Na2LaAcTe4 (P2/m)
functional: ML-HSE06
electronic part of the relative permittivity (ε_el): 6.1

Na₂Ca₃Rh₂F₁₄ (I2₁3)
functional: ML-r²SCAN+rVV10, quasi-harmonic to first order
mean linear thermal expansion coefficient at 300 K from r2SCAN: 20 10⁻⁶/K

Zn (P6₃/mmc), isolated Fe solute atom
functional: ML-r²SCAN
enthalpy of dissolution of the solute from its elemental form: 0.6 eV

MgBeO₂ (Pmc2₁), neutral vacancy on the magnesium sublattice, in the magnesium-rich limit
functional: ML-r²SCAN
formation energy E_f: 9.1 eV

CsKPO₃F (Pnma)
functional: ML-r²SCAN
remark: without LO-TO splitting
highest phonon wavenumber at q = 0 (without LO–TO splitting): 1193 cm-1

fluorite ThO₂(111) on zinc-blende BeTe(110)
functional: ML-r²SCAN+rVV10
remark: this method failed a lab check
interface separation energy: 1.1 J/m^2

Al₂(OH)₂Cl₆·5H₂O (C2/c)
functional: ML-r²SCAN+rVV10
CBM effective mass: 0.5 m₀

CuTh₂Nb₃O₁₂ (C2/c)
functional: ML-r²SCAN
G-modulus: 46 GPa

YGe/InAlP₂(001)
functional: ML-r²SCAN
interfacial energy per unit area (γ_int): -0.5 J/m^2

amorphous Al38Zr31Sr31 oxide
functional: ML-r²SCAN+rVV10
remark: a learned potential made the glass
Young's modulus: 93 GPa

Tl₂NaTbCl₆ (Fm-3m)
functional: ML-r²SCAN+rVV10
effective mass of holes: 1.8 m₀

amorphous Si82Zr18 oxide
functional: ML-r²SCAN
remark: a learned potential made the glass
ε(0): 5.2